Estimates, from a fitted model

# ML-estimated band-gap energy [electronvolts]; ML-estimated volume per atom [Å³]; ML-estimated formation enthalpy [eV/atom]; ML-estimated thermal conductivity λ [W m⁻¹ K⁻¹]; ML-estimated shear modulus μ [GPa]
TcK4NO4 | 2.68 18.9 -1.54 1.4 14.4
LiCu2GaO4 | 1.89 10.2 -1.55 5.5 51
Cu3PCl3 | 2.14 19.6 -0.62 0.73 14.3
Cd2Ge2SbAs3 | 0.45 26 -0.10 2.8 26.4
Cs4TePb6I18 | 1.94 44 -0.87 0.23 6.1
SiSeO (Pbca) | 4.18 22 -1.79 4.6 14.5
CoKAs2O7 | 2.77 14.0 -1.60 2.8 29.1
Ba3LiO6Sn2 | 2.86 17.9 -2.42 1.3 32.0
K2Ge3SO9 | 5.10 14.9 -1.92 1.8 26.1
Rb2ZnF4 (rubidium tetrafluorozincate) | 7.52 17.0 -2.91 1.8 19.8
Fe2BiO4 (R-3m) | 1.52 13.4 -1.51 3.4 40.4
Fe0.95Ni0.05S (P4/nmm) | 0.78 16.6 -0.52 5.4 25.1
Te0.97O0.03 | 0.39 34 -0.05 1.5 15.7
AgVCs2O4 | 2.86 21 -1.96 0.77 11.3
Ga4.9Al0.1As4P | 1.69 22 -0.44 10 47.2
Ce0.99Gd0.01O2 | 3.25 13.3 -3.81 11 83
Al2BaSe4 | 4.19 28 -1.56 1.4 18.7
In0.96Ni0.04TaO4 | 4.65 11.9 -2.65 5.4 79
Hg0.19SeZn0.81 | 1.57 24 -0.72 1.8 25.0
RbWCu2Se4 | 1.82 26 -0.63 1.2 11.4
Ba3Sn0.95Pb0.05Sb2Se8 | 1.00 30 -1.17 0.42 17.9
Co7.2Cr1.8S8 | 0.30 14.6 -0.61 2.9 54
Gd1.9Eu0.1Ru2O7 | 0.76 12.1 -2.45 3.4 81
Ce2O5Co | 2.08 13.2 -3.04 3.7 59
MnHg(GeK2)2 (Pna21) | 0.76 32 -0.22 0.78 9.6
CsSbI3 (I4/mmm) | 1.45 46 -0.90 0.30 6.8
WNa2SeO6 | 4.34 14.1 -1.85 1.4 22.6
SnTb2Se5 (Pbam) | 0.86 24 -1.47 1.0 31.8
AlNaGeO4 | 5.85 13.7 -2.59 3.6 29.3
Pr2Se6Te | 0.98 27 -1.26 3.2 22.8
C22H12Al2 | 2.82 11.5 0.09 5.0 5.7
BiN (bismuth nitride) | 0.41 17.9 0.37 9 50